Estimated by a model fitted to DFT

film of WSi2 (101) on BaBr2 (001) / ML-estimated r2SCAN+rVV10 (remark: this method failed a lab check: work of separation) / interfacial work of separation: 0.44 J m⁻²
Cmcm LaRh(010) on F-43m BAs(110) / ML-estimated r2SCAN+rVV10 (remark: this method failed a lab check: work of separation) / interfacial work of separation: 1.57 J m⁻²
film of Mo2B (001) on Pt (100) / ML-estimated r2SCAN+rVV10 / interfacial work of separation: 6.33 J m⁻²
film of CoAl (100) on HoHg (110) / ML-estimated r2SCAN+rVV10 / interfacial work of separation: 3.63 J m⁻²
film of PdGa (110) on ZnAl2S4 (110) / ML-estimated r2SCAN+rVV10 (remark: this method failed a lab check: work of separation) / interfacial work of separation: 1.08 J m⁻²
P63/mmc PtSn(10-10) on I-42m Ag2ZnSnS4(103) / ML-estimated r2SCAN+rVV10 (remark: this method failed a lab check: work of separation) / interfacial work of separation: 1.02 J m⁻²
film of FePt (101) on V3B2 (110) / ML-estimated r2SCAN+rVV10 / interfacial work of separation: 4.82 J m⁻²
film of V (100) on YB4 (110) / ML-estimated r2SCAN+rVV10 / interfacial work of separation: 4.79 J m⁻²